{"compound": "Re3Fe deposited on HfO2", "method": "ML-DFT (r2SCAN)", "remark": "a learned potential made the glass", "unrelaxed W_sep [J/m^2]": 2.75}
{"compound": "crystalline Zr3HfN4 deposited on Al2O3", "method": "ML-DFT (r2SCAN)", "remark": "a learned potential made the glass", "unrelaxed W_sep [J/m^2]": 1.28}
{"compound": "crystalline ZrTc deposited on ZrO2, interfacial oxygen 2 nm⁻²", "method": "ML-DFT (r2SCAN)", "remark": "a learned potential made the glass", "unrelaxed W_sep [J/m^2]": 4.12}
{"compound": "Pb3Sc deposited on Al2O3, interfacial oxygen 4.5 nm⁻²", "method": "ML-DFT (r2SCAN)", "remark": "a learned potential made the glass", "unrelaxed W_sep [J/m^2]": 2.84}
{"compound": "crystalline MoTl on amorphous ZrO2 with 2 O/nm² between them", "method": "ML-DFT (r2SCAN)", "remark": "a learned potential made the glass", "unrelaxed W_sep [J/m^2]": 1.75}
{"compound": "crystalline AgC on amorphous HfO2", "method": "ML-DFT (r2SCAN)", "remark": "a learned potential made the glass", "unrelaxed W_sep [J/m^2]": 1.17}
{"compound": "BaBi on amorphous Al2O3", "method": "ML-DFT (r2SCAN)", "remark": "a learned potential made the glass", "unrelaxed W_sep [J/m^2]": 1.39}
{"compound": "crystalline BiWN2 deposited on ZrO2", "method": "ML-DFT (r2SCAN)", "remark": "a learned potential made the glass", "unrelaxed W_sep [J/m^2]": 1.19}
{"compound": "Mn3Ru deposited on Al2O3, interfacial oxygen 2 nm⁻²", "method": "ML-DFT (r2SCAN)", "remark": "a learned potential made the glass", "unrelaxed W_sep [J/m^2]": 1.94}
{"compound": "Lu3Cu on amorphous ZrO2", "method": "ML-DFT (r2SCAN)", "remark": "a learned potential made the glass", "unrelaxed W_sep [J/m^2]": 4.74}
{"compound": "As3Tl deposited on Al2O3", "method": "ML-DFT (r2SCAN)", "remark": "a learned potential made the glass", "unrelaxed W_sep [J/m^2]": 0.50}
{"compound": "CaRh on amorphous HfO2", "method": "ML-DFT (r2SCAN)", "remark": "a learned potential made the glass", "unrelaxed W_sep [J/m^2]": 2.67}